According to ML-r2SCAN, scandium chromium tin silicide (Sc₂Cr₂SnSi) [P4mm] has a ρ0 × λ of 28.0 ×10⁻¹⁶ Ω m².

According to ML-r2SCAN+rVV10 with HSE06 band edges, a cadmium selenide (110) [F4̄3m]/cadmium tin arsenide (110) [I4̄2d] stack has a conduction-band edge of CdSe above that of CdSnAs₂ of 0.34 eV.

According to ML-r2SCAN, praseodymium iridium boride (PrIr₂B₂) [Fddd] has a ρ0 × λ of 16.1 ×10⁻¹⁶ Ω m².

According to ML-r2SCAN+rVV10, dihafnium sulfide (101̄0) [P6₃/mmc] on a tantalum nitride (101̄0) [P6̄m2] substrate has a contact potential difference of -1.33 eV.

According to ML-r2SCAN+U, sodium copper chromium fluoride (Na₂CuCrF₇) [Pnma] has a longitudinal speed of sound of 5.29 km s⁻¹.

According to ML-r2SCAN, Tm2Fe2Si2C [C2/m] has a smallest principal Drude plasma energy ħω_p of 1.57 eV.

At the ML-r2SCAN level, BaCaFP [P4/nmm] shows a predicted direct band gap deformation potential ∂Eg,dir/∂ln V of 0.80 eV.

According to ML-r2SCAN, yttrium silicide (YSi₄) [I4/m] has an interband ε2 at 5 eV of 9.9.